ML-r²SCAN+rVV10 shifted to the HSE06 gap gives monoclinic CsKSiS3 [C2/m] a predicted onset above band gap of 0.462 eV.